Rough figures, taken from calculations and perturbed at random

## monoclinic HfO2 (P21/c), C on O's site next to interstitial Li
approximate DFT-HSE06 results
transition level above valence band (0/-1): 2.39 eV

## α-Al2O3 (R-3c), Cl on O's site next to Mg on Al's site
approximate DFT-HSE06 results
remark: Cl_O–Mg_Al(-2) has rearranged away from the named sites; the host may rearrange around Cl_O–Mg_Al(-2); at or just beyond a band edge in HSE06
transition level above valence band (0/-2): 8.31 eV

## w-AlN, pair made of a Li-for-Al substitution and a Li-for-Al substitution
approximate DFT-HSE06 results
remark: the host may rearrange around Li_Al–Li_Al(0); Li_Al–Li_Al can rearrange into a lower defect
transition level above valence band (0/-1): 1.38 eV

## alpha-quartz SiO2 (P3221), Ge on Si's site next to N on O's site
approximate DFT-HSE06 results
transition level above valence band (+2/+1): 0.43 eV